A fitted model's guesses for known or invented materials (not simulated directly):

ScTiGe (I4/mmm, no. 139), neutral Vac_Ti defect / ML-r²SCAN / change in net magnetic moment per vacancy -1.922 μ_B
Ag2CdSiSe2S2 (Fmm2, no. 42) / ML-r²SCAN and r²SCAN+rVV10 / reflectance R (hν < Eg) 0.191
Zn2NiMoO6 (C2/c, no. 15), absolute temperature 300 K / ML-r²SCAN+U / percentage contribution of four-phonon processes to the scattering of heat-carrying phonons 7.4
BaCo2SiC (Cmcm) / ML-r²SCAN / lowest bulk plasmon energy 12.8 eV